Machine-learning estimates for possibly hypothetical materials (not calculations)

compound & symmetry & method & remark & result \\
\hline
α-CrPO$_4$ & - & ML-HSE06, on the structure from r²SCAN+U & - & electronic dielectric constant 3.25 \\
Rb2ScSi4O10F & I4/m & ML-r²SCAN & without LO-TO splitting & highest optical phonon frequency at Γ 1153 1/cm \\
rhombohedral MgGeF$_6$ & R$\bar{3}$, rhombohedral & ML-r²SCAN & - & electronic dielectric constant 2.00 \\
tetragonal KInTe$_2$(110)/rhombohedral GeSb$_2$Te$_4$(0001) interface & - & ML-r²SCAN+rVV10 & this method failed a lab check & work per unit area to separate the interface into two free surfaces 0.25 J m⁻² \\